HfTaBC (space group No. 63) / ML-r2SCAN meta-GGA / bulk modulus 265 GPa
TiGa3/BP(001) Schottky contact / ML-r2SCAN meta-GGA / interface energy 1.37 J/m²
Ta4Zn2TlCN (space group No. 160), (0001) surface plane / ML-RPBE / OH adsorption energy (RPBE) 0.07 eV
Sr4SbAsO (space group I4mm), Li on Sr's site, in the growth that favours it most / ML-r²SCAN+rVV10 with HSE06 band edges (remark: further charges may be stable) / ΔHf (EF = E_VBM + Eg/2) 0.42 eV
Al6In2Cu (space group No. 189) / ML-r2SCAN meta-GGA / plasma energy 7.23 eV
39.2ZrO2–33HfO2–24.7SiO2–3.1Ta2O5 glass (mol%) / ML-r²SCAN+rVV10 (remark: a learned potential made the glass) / volumetric mass density 6.09 g/cc
1L-MoS2 contacted by Sb(01-12) / ML-r²SCAN+rVV10 / unrelaxed separation energy per unit area 0.36 J/m²
CoSb/ZnS(001) Schottky contact / ML-r²SCAN with HSE06 band edges (remark: this method failed a lab check) / φBn 1.67 eV